- Cu9SbAs2S12 in I-42m: ML-r²SCAN formation energy from the elements -0.28 eV/atom
- Ni11As in P-3m1, #164: ML-GGA-PBEsol modulus of elasticity in shear 87 GPa
- YCoZn2 in Cmcm, #63: ML-r²SCAN formation energy from the elements -0.23 eV/atom
- VCrMoO5 in R3m, #160: ML-r2SCAN+U estimated bandgap energy 0.97 eV
- Sr8Sc2Bi2IrO17 in Pmmm, (112) surface: an ML model of the study of adsorption in HSE06 (starting from r2SCAN's structures) CO adsorption energy (HSE06) -1.02 eV
- amorphous As12Sb35Si9S37Te7: an ML model of a learned potential density 4.18 g/cc
- Mg4Ti2Nb2Ga2N5 in I41/amd, (102) surface: ML-r²SCAN E_vac − EF 3.39 eV
- HfSi(210)–Ru(0001) interface: ML-r2SCAN+rVV10 (remark: this method failed a lab check) work of separation W_sep 4.37 J m-2
- glassy Al-doped SiO2 (2 cation % Al): ML-r²SCAN (remark: a learned potential made the glass) estimated band gap (tail states included) 5.25 eV
- V3Si/β-Ga2O3(100): ML-r²SCAN interfacial energy γ -0.08 J m-2
- amorphous Sb34Si15Ga9Te42: ML-r2SCAN with HSE06's shift (remark: a learned potential made the glass; this method failed a lab check) estimated band gap energy by the Tauc method 0.62 eV
- cubic PbS(111) grown on trigonal CaMg2Sb2(0001): ML-r2SCAN+rVV10 (remark: this method failed a lab check) work of separation W_sep 0.69 J m-2
- SrMoO4 in P-1: ML-r2SCAN+rVV10 modulus of elasticity in shear 27.1 GPa
- HfC/Si(111): ML-r²SCAN interfacial energy γ 1.07 J m-2
- Ca2(O2)Br2 in C2/m, #12, (31-1) surface: ML-r²SCAN valence band maximum below the vacuum level 6.14 eV
- C18H12N2O2Pt in P21/c, #14: ML-r2SCAN+rVV10 me* 4.5 m₀